Estimated by a model fitted to DFT

With surrogate r²SCAN+rVV10, we obtain for P4/nmm AgLaOS(001) on I4/mcm SrS2(112) a work per unit area to separate the interface into two free surfaces of 1.06 J/m².

With surrogate r²SCAN+rVV10, we obtain for hexagonal FeSn(10-10) covered by tetragonal TiGa3(101) a work per unit area to separate the interface into two free surfaces of 2.32 J/m².

Calculations on tetragonal InGaP2(001) [zincblende (100)] covered by C54 RuAl2(001) with surrogate r²SCAN+rVV10 yield a work per unit area to separate the interface into two free surfaces of 1.87 J/m².

With surrogate r²SCAN+rVV10, we obtain for hexagonal BaNiO3(10-10) covered by orthorhombic Ni2Si(001) (remark: this method failed a lab check: work of separation) a work per unit area to separate the interface into two free surfaces of 1.38 J/m².

With surrogate r²SCAN+rVV10, we obtain for hexagonal Tb(0001) covered by cubic ZrN(100) a work per unit area to separate the interface into two free surfaces of 2.21 J/m².

With surrogate r²SCAN+rVV10, we obtain for Im-3m V(110) on P42/mnm CoGa3(001) a work per unit area to separate the interface into two free surfaces of 3.99 J/m².

Calculations on rhombohedral Sb(0001) covered by cubic RuAl(100) with surrogate r²SCAN+rVV10 yield a work per unit area to separate the interface into two free surfaces of 3.63 J/m².

Calculations on γ-Ca2GeO4(100) covered by tetragonal Pt2Si(101) with surrogate r²SCAN+rVV10 (remark: this method failed a lab check: work of separation) yield a work per unit area to separate the interface into two free surfaces of 0.8 J/m².

With surrogate r²SCAN+rVV10, we obtain for rhombohedral NiS(11-20) covered by hexagonal PtSb(10-11) a work per unit area to separate the interface into two free surfaces of 1.35 J/m².

Calculations on monoclinic ScTaO4(010) covered by hexagonal YGa2(11-20) with surrogate r²SCAN+rVV10 (remark: this method failed a lab check: work of separation) yield a work per unit area to separate the interface into two free surfaces of 0.95 J/m².

With surrogate r²SCAN+rVV10, we obtain for the Al(111)–PtCoO2(01−12) (delafossite type) interface (remark: this method has passed no lab check, and failed one on pairs that react) a reversible work per unit area to separate the interface into two free surfaces of 2.72 J/m².

Calculations on Fm-3m ThN(100) on R-3 ZnPtF6(01-12) with surrogate r²SCAN+rVV10 (remark: this method failed a lab check: work of separation) yield a work per unit area to separate the interface into two free surfaces of 5.52 J/m².